Approximate values from a learned model for possibly hypothetical materials (not calculations).

ML-r²SCAN+rVV10 run on amorphous Si0.72Zn0.18B0.1Ox (remark: a learned potential made the glass) finished: Young's modulus = 56 GPa
ML-r²SCAN+rVV10 run on amorphous Fe80B20 oxynitride with 38% N (remark: a learned potential made the glass) finished: Young's modulus = 104 GPa
ML-r²SCAN+rVV10 run on amorphous Co26N37Si30H7 at 2.903 g/cm³ (remark: a learned potential made the glass) finished: Young's modulus = 240 GPa
ML-r²SCAN+rVV10 run on amorphous Hf0.6P0.4Ox (remark: a learned potential made the glass) finished: Young's modulus = 89 GPa
ML-r²SCAN+rVV10 run on amorphous Ge48Sb23Se29 (remark: a learned potential made the glass) finished: Young's modulus = 40.3 GPa
ML-r²SCAN+rVV10 run on amorphous Zn76Al18Sb6 oxide (remark: a learned potential made the glass) finished: Young's modulus = 99 GPa
ML-DFT (r2SCAN) run on Fe–Ni–Co–Ge glass (66 at.% Fe, 14 at.% Ni, 9 at.% Co and 11 at.% Ge) (remark: a learned potential made the glass; the modulus is about 15% above a fully relaxed glass's) finished: Young's modulus = 137 GPa
ML-r²SCAN+rVV10 run on amorphous Zn81Zr19 oxide (remark: a learned potential made the glass) finished: Young's modulus = 97 GPa